Surrogate-model predictions

1. ZnO, complex of a phosphorus-on-oxygen substitution and a sodium-on-zinc substitution: ML-DFT-HSE06 binding energy (positive if they attract) (Na_Zn(-1) + P_O(+3) + 2 h⁺ → Na_Zn–P_O(+4)) 4.16 eV
2. molybdenite (MoS2) (P63/mmc), complex of a hydrogen interstitial defect and an aluminum-on-molybdenum substitution: surrogate DFT-HSE06 binding energy (positive if they attract) (Al_Mo(-2) + H_i(+1) → Al_Mo–H_i(-1)) 1.35 eV
3. 4H-SiC (P63mc), O on Si's site next to Sb on Si's site: ML-DFT-HSE06 binding energy (positive if they attract) (O_Si(-1) + Sb_Si(+1) → O_Si–Sb_Si(0)) 1.29 eV
4. AlN, complex of a tin-on-aluminum substitution and a magnesium-on-aluminum substitution: estimated DFT-HSE06 (remark: shallow levels aren't counted) transition level above valence band (+1/0) 0.23 eV
5. α-quartz SiO2 (P3221), As on O's site next to C on O's site: ML-DFT-HSE06 (remark: shallow levels aren't counted) transition level above valence band (-1/-3) 6.74 eV
6. C (Fd-3m), complex of a substitutional chlorine impurity and a substitutional arsenic impurity: surrogate DFT-HSE06 (remark: shallow levels aren't counted) transition level above valence band (0/-1) 3.48 eV
7. monoclinic ZrO2, complex of a silicon-on-zirconium substitution and an indium-on-zirconium substitution: ML-predicted DFT-HSE06 binding energy (positive if they attract) (In_Zr(-1) + Si_Zr(-1) → In_Zr–Si_Zr(-2)) 0.12 eV
8. HfSiO4 (I41/amd), complex of an iron-on-hafnium substitution and a boron-on-silicon substitution: estimated DFT-HSE06 binding energy (positive if they attract) (B_Si(-1) + Fe_Hf(-2) → B_Si–Fe_Hf(-3)) -0.64 eV
9. ordered Hf0.5Zr0.5O2 (Pc), complex of a zirconium-on-oxygen antisite and a lanthanum-on-zirconium substitution, an ordered alloy: ML-DFT-HSE06 binding energy (positive if they attract) (La_Zr(-1) + Zr_O(+4) → La_Zr–Zr_O(+3)) 1.29 eV
10. ferroelectric orthorhombic HfO2, complex of a nitrogen interstitial defect and a lutetium-on-hafnium substitution: ML-estimated DFT-HSE06 (remark: shallow levels aren't counted) transition level below conduction band (+3/+2) 5.43 eV
11. cubic Sc2O3, complex of a phosphorus-on-scandium substitution and a manganese-on-scandium substitution: ML-predicted DFT-HSE06 (remark: shallow levels aren't counted) transition level below conduction band (+3/+2) 4.31 eV
12. GaSb, complex of an antimony vacancy defect and a lithium-on-gallium substitution: surrogate DFT-HSE06 binding energy (positive if they attract) (between neutral defects) 1.57 eV
13. alpha-Al2O3 (R-3c), complex of a native oxygen interstitial and a potassium-on-aluminum substitution: estimated DFT-HSE06 (remark: shallow levels aren't counted) transition level above valence band (+1/0) 1.06 eV
14. Si, carbon hopping between interstitial positions, charge state +2: surrogate DFT-r2SCAN migration barrier 0.84 eV
15. zinc blende BAs, complex of a lanthanum-on-boron substitution and a beryllium-on-boron substitution: ML-estimated DFT-HSE06 (remark: shallow levels aren't counted) transition level above valence band (0/-1) 0.31 eV
16. CuAu-I ordered In0.5Ga0.5As, complex of a nickel interstitial defect and a copper interstitial defect, an ordered alloy: surrogate DFT-HSE06 binding energy (positive if they attract) (between neutral defects) 0.18 eV
17. 2H-WS2 (P63/mmc), complex of a titanium-on-tungsten substitution and a titanium-on-tungsten substitution: surrogate DFT-HSE06 binding energy (positive if they attract) (Ti_W(-2) + Ti_W(-1) → Ti_W–Ti_W(-3)) -0.9 eV
18. hexagonal BN, complex of a sodium interstitial defect and a silicon-on-boron substitution: surrogate DFT-HSE06 (remark: shallow levels aren't counted) transition level above valence band (+1/0) 2.59 eV